Surrogate-model predictions

compound & theory & remark & W$_{sep}$ [J/m2] \\
\hline
hexagonal Mg(0001)/rhombohedral MgPSe$_3$(0001) & ML-estimated r2SCAN+rVV10 & this method failed a lab check: work of separation & 0.28 \\
hexagonal GaN(10$\bar{1}$0)/orthorhombic ZnSiN$_2$(100) & ML-estimated r2SCAN+rVV10 & - & 4.28 \\
orthorhombic ScGe(010)/triclinic CaGe$_2$O$_5$(100) & ML-estimated r2SCAN+rVV10 & this method failed a lab check: work of separation & 2.11 \\
orthorhombic Nb$_2$B$_3$(010)/tetragonal V$_5$Si$_3$(101) & ML-estimated r2SCAN+rVV10 & - & 4.26 \\
Im-3m Ra(110) on Fm-3m SrO(100) & ML-estimated r2SCAN+rVV10 & this method failed a lab check: work of separation & 0.38 \\
orthorhombic NbB(001)/cubic CoSi$_2$(110) & ML-estimated r2SCAN+rVV10 & - & 3.8 \\
hexagonal ZnS(10$\bar{1}$0)/hexagonal Li$_3$P(0001) & ML-estimated r2SCAN+rVV10 & - & 0.78 \\
P4/mmm FePt(001) on R-3 Pd20Te7(11-20) & ML-estimated r2SCAN+rVV10 & - & 3.42 \\
monoclinic TaSe$_3$(001)/cubic Ag$_2$O(100) & ML-estimated r2SCAN+rVV10 & this method failed a lab check: work of separation & 0.93 \\
tetragonal V$_5$Si$_3$(101)/orthorhombic YFeO$_3$(110) & ML-estimated r2SCAN+rVV10 & this method failed a lab check: work of separation & 2.87 \\
Fm-3m Cu(111) on Cmc21 MoP2(010) & ML-estimated r2SCAN+rVV10 & - & 2.11 \\
cementite-type Cr$_3$C(001)/trigonal Ti$_3$O(10$\bar{1}$0) & ML-estimated r2SCAN+rVV10 & - & 4.92 \\
cubic YMg(110)/α-Pt$_2$Si(100) & ML-estimated r2SCAN+rVV10 & - & 3.27 \\
cubic TmAu(111)/CsCl-type TbZn(110) & ML-estimated r2SCAN+rVV10 & - & 2.16 \\
B2 HoRh(110)/β-ThCl$_4$(101) & ML-estimated r2SCAN+rVV10 & this method failed a lab check: work of separation & 0.91 \\
rhombohedral Ni$_3$C(01$\bar{1}$2)/hexagonal LaZn$_5$(10$\bar{1}$0) & ML-estimated r2SCAN+rVV10 & - & 3.44 \\